Q: What does ML-r2SCAN+rVV10 and r2SCAN give for Bi4Y2Se9 [C2/c]?
A: The hole polaron mass is 0.61 m_e.

Task: estimate the ML-r2SCAN+rVV10 and r2SCAN result for Ag6TaVS8 [P-4m2].
Answer: hole polaron mass 0.78 m_e

Task: estimate the ML-DFT (r2SCAN) result for ordered Ti0.2Hf0.8O2 [P-1].
Answer: hole polaron mass 5.9 m_e

Task: estimate the ML-DFT (r2SCAN) result for YMnBi [F-43m].
Answer: hole polaron mass 0.55 m_e

Task: estimate the ML-DFT (r2SCAN) result for In7Se10 [R32].
Answer: hole polaron mass 4.5 m_e

Task: estimate the ML-r2SCAN+rVV10 and r2SCAN result for LaH2Br [R-3m].
Answer: hole polaron mass 0.93 m_e

Q: What does ML-r2SCAN+rVV10 and r2SCAN give for Ba2AuInS5 [Cmc21]?
A: The hole polaron mass is 2.34 m_e.

Q: What does ML-r2SCAN+rVV10 and r2SCAN give for MgSr3Te4 [Pm-3m]?
A: The hole polaron mass is 0.90 m_e.

Q: What does ML-r2SCAN+rVV10 and r2SCAN give for MnLaCuTeS2 [Cmcm]?
A: The hole polaron mass is 1.06 m_e.

Q: What does ML-DFT (r2SCAN) give for Mg2Si2AsSb3 [C2]?
A: The hole polaron mass is 0.198 m_e.

Q: What does ML-r2SCAN+rVV10 and r2SCAN give for ordered Rb4SbSBr4.5Cl0.5 [I4/mcm]?
A: The hole polaron mass is 11.1 m_e.

Task: estimate the ML-r2SCAN+rVV10 and r2SCAN result for PdBr2 [C2/c].
Answer: hole polaron mass 1.52 m_e

Q: What does ML-r2SCAN+rVV10 and r2SCAN give for SrYAuTeSe2 [Cmcm]?
A: The hole polaron mass is 0.62 m_e.

Task: estimate the ML-DFT (r2SCAN) result for LiGdPtSn [C2].
Answer: hole polaron mass 0.50 m_e

Q: What does ML-DFT (r2SCAN) give for AgLiAl2Se4 [I-42m]?
A: The hole polaron mass is 1.34 m_e.

Q: What does ML-DFT (r2SCAN) give for K2NaAlH6 [R-3m]?
A: The hole polaron mass is 2.46 m_e.

Q: What does ML-r2SCAN+rVV10 and r2SCAN give for Sr2HgBiAs [P2_1/m]?
A: The hole polaron mass is 0.189 m_e.

Task: estimate the ML-DFT (r2SCAN) result for LaNiHg2P9 [P-1].
Answer: hole polaron mass 0.62 m_e

Q: What does ML-r2SCAN+rVV10 and r2SCAN give for Sr2BiInSe5 [Cmc2_1]?
A: The hole polaron mass is 0.95 m_e.

Task: estimate the ML-r2SCAN+rVV10 and r2SCAN result for B4Sb2S9 [C2/c].
Answer: hole polaron mass 2.04 m_e

Task: estimate the ML-r2SCAN+rVV10 and r2SCAN result for SnGeOCl2 [P4_2/mbc].
Answer: hole polaron mass 2.32 m_e

Q: What does ML-DFT (r2SCAN) give for Ba3ZnPtO6 [R-3c]?
A: The hole polaron mass is 6.5 m_e.

Task: estimate the ML-r2SCAN+rVV10 and r2SCAN result for Ca3TeS2 [P-3m1].
Answer: hole polaron mass 0.98 m_e